# Values estimated by a neural network (not first-principles results)

crystal	symmetry	case	functional	remark	result
SrLa2MnO6	Cmcm	Cl on O's site	ML-HSE06	further charges may be stable	donor level (0/+) above E<sub>v</sub> 2.45 eV
Ce4S10U	No. 87	-	ML-HSE06	-	electronic part of the relative permittivity (ε<sub>el</sub>) 9.7